# Learned estimates of DFT results for materials that may not exist

## cubic Fe6Zn2H (space group No. 225)
ML-DFT-r2SCAN results
bulk modulus B: 151 GPa

## rhombohedral PtO2 (space group No. 166), (0001) facet
ML-r2SCAN+D4 results
surface energy per unit area: 0.17 J/m^2

## TiPdGe deposited on InAlAs2(110)
ML-DFT-r2SCAN results
interface energy E_int: 0.83 J/m^2

## Sb2S3(100) (Pnma) deposited on Cu2CdGeSe4(001) (I-42m)
ML-r2SCAN+rVV10 with HSE06 band edges results
valence-band edge of Sb2S3 above that of Cu2CdGeSe4: -1.04 eV

## Sn(100)/Mo2C(110) (ζ-Fe2N structure)
ML-r2SCAN+rVV10 results
remark: this method failed a lab check
W_sep: 2.80 J/m^2

## orthorhombic LiTlTcF6 (space group No. 62)
ML-DFT-HSE06 results
high-frequency dielectric constant ε∞: 2.57

## cubic La3VAlSe7 (space group No. 221)
ML-r2SCAN+rVV10 results
remark: without LO-TO splitting
ω_max(Γ): 346 cm-1

## monoclinic Ir2Au8In (space group No. 12)
ML-DFT-r2SCAN results
ħω_p: 4.37 eV

## glassy Si0.51La0.28Y0.16Ti0.05O1.23N0.37
ML-DFT-r2SCAN results
remark: a learned potential made the glass
energy of formation: -2.86 eV per atom

## amorphous Ca52Y24B24 oxide
ML-DFT-r2SCAN results
remark: a learned potential made the glass
εs: 13.0

## cubic Ra2Mg17PaIn11O42 (space group No. 225)
ML-DFT-r2SCAN results
static relative permittivity: 13.6

## a-Fe57Mn31Hf12
ML-DFT-r2SCAN results
remark: a learned potential made the glass; the modulus is about 15% above a fully relaxed glass's
Young's modulus: 121 GPa

## monoclinic ordered MgSnAs1.5P0.5 (space group No. 5), substitutional ruthenium on the magnesium site (Ru_Mg)
ML-DFT-HSE06 results
remark: further charges may be stable
acceptor ionization energy (0/-): 1.33 eV

## hexagonal Mn3Si10 (space group No. 194), (Si_Mn + Mn_Si) defect complex, charge: 0
ML-DFT-r2SCAN results
defect formation energy E_form of a closely spaced antisite pair: 2.89 eV

## rhombohedral Cd3Fe(BO3)3 (space group No. 148)
ML-r2SCAN+U results
E_f: -2.07 eV per atom

## Y4Nb2Al2V2O19 (space group I-4)
ML-DFT-r2SCAN results
estimated energy gap: 3.04 eV